{"compound": "V2GaSn", "space_group": "F-43m", "method": "ML-DFT (r2SCAN)", "bulk modulus B [GPa]": 96}
{"compound": "CuFeGa5", "space_group": "R-3m", "method": "ML-DFT (r2SCAN)", "bulk modulus B [GPa]": 88}
{"compound": "Rb2GeCl4", "space_group": "P4/mmm", "method": "ML-DFT (r2SCAN)", "bulk modulus B [GPa]": 16.3}
{"compound": "K2NaLi3Mg3S6", "space_group": "P-1", "method": "ML-DFT (r2SCAN)", "bulk modulus B [GPa]": 34.6}
{"compound": "CrNbO2(OH)2", "space_group": "C2/m", "method": "ML-r²SCAN+U+rVV10", "bulk modulus B [GPa]": 114}
{"compound": "CuW2O6", "space_group": "R32", "method": "ML-DFT (r2SCAN)", "bulk modulus B [GPa]": 217}
{"compound": "Li6Ca2In5Pt8", "space_group": "R-3m", "method": "ML-DFT (r2SCAN)", "bulk modulus B [GPa]": 91}
{"compound": "InMoO3", "space_group": "Fd-3m", "method": "ML-DFT (r2SCAN)", "bulk modulus B [GPa]": 186}
{"compound": "CaZnS2", "space_group": "Pna2_1", "method": "ML-DFT (r2SCAN)", "bulk modulus B [GPa]": 53}
{"compound": "B5As3P2", "space_group": "Cmc2_1", "method": "ML-DFT (r2SCAN)", "bulk modulus B [GPa]": 154}
{"compound": "LiAlAs2S7", "space_group": "C2", "method": "ML-DFT (r2SCAN)", "bulk modulus B [GPa]": 24.2}
{"compound": "Ba2SrBi2", "space_group": "Cmc21", "method": "ML-r²SCAN+rVV10", "bulk modulus B [GPa]": 23.7}